Surrogate-model predictions

I-43m Pd16S7(110) on P63/mmc Ti2GaN(0001)
functional: ML-estimated r2SCAN+rVV10
work of interfacial separation: 4.7 J/m²

tetragonal CuAu(001) deposited on rhombohedral KYS$_{2}$(10$\bar{1}$4)
functional: ML-estimated r2SCAN+rVV10
remark: this method failed a lab check: work of separation
work of interfacial separation: 1.3 J/m²

γ′-Cu$_{3}$Al(021) deposited on trigonal Ge$_{2}$As$_{2}$Te$_{5}$(0001)
functional: ML-estimated r2SCAN+rVV10
remark: this method failed a lab check: work of separation
work of interfacial separation: 1 J/m²

cubic YB$_{12}$(111) deposited on cubic InSb(110)
functional: ML-estimated r2SCAN+rVV10
remark: this method failed a lab check: work of separation
work of interfacial separation: 1.6 J/m²

hexagonal Ti$_{3}$Se$_{4}$(11$\bar{2}$0) deposited on tetragonal Nb$_{4}$N$_{5}$(100)
functional: ML-estimated r2SCAN+rVV10
work of interfacial separation: 1.2 J/m²

hexagonal YB2(10-11)/cubic K2PtCl6(110)
functional: ML-estimated r2SCAN+rVV10
remark: this method failed a lab check: work of separation
work of interfacial separation: 1.8 J/m²

P4/nmm AgLaOS(102) on C2/m Gd3BiO3(100)
functional: ML-estimated r2SCAN+rVV10
work of interfacial separation: 1.4 J/m²

Cccm SrGa2Te4(110) on P-3m1 TiS2(0001)
functional: ML-estimated r2SCAN+rVV10
work of interfacial separation: 0.3 J/m²

CuPd(110) on TiAl-ended Ti3AlN(001) (antiperovskite structure)
functional: ML-estimated r2SCAN+rVV10
remark: this method has passed no lab check, and failed one on pairs that react
work of separation (WoS): 3.8 J/m²

cubic YSe(100) deposited on loellingite FeAs$_{2}$(101)
functional: ML-estimated r2SCAN+rVV10
remark: this method failed a lab check: work of separation
work of interfacial separation: 2 J/m²

hexagonal Re(0001) deposited on cubic BaF$_{2}$(111)
functional: ML-estimated r2SCAN+rVV10
remark: this method failed a lab check: work of separation
work of interfacial separation: 0.7 J/m²

trigonal TiTe$_{2}$(0001) deposited on rutile IrO$_{2}$(100)
functional: ML-estimated r2SCAN+rVV10
work of interfacial separation: 0.5 J/m²

cubic LaSe(100) deposited on monoclinic Ga$_{2}$O$_{3}$(100)
functional: ML-estimated r2SCAN+rVV10
remark: this method failed a lab check: work of separation
work of interfacial separation: 0.9 J/m²

tetragonal Ti$_{5}$Te$_{4}$(100) deposited on δ-NbN(100)
functional: ML-estimated r2SCAN+rVV10
work of interfacial separation: 0.6 J/m²

monoclinic Nb$_{2}$O$_{5}$(001) deposited on orthorhombic MgSiN$_{2}$(100)
functional: ML-estimated r2SCAN+rVV10
work of interfacial separation: 1.7 J/m²

perovskite GdScO$_{3}$(100) deposited on cubic MgS(100)
functional: ML-estimated r2SCAN+rVV10
work of interfacial separation: 0.8 J/m²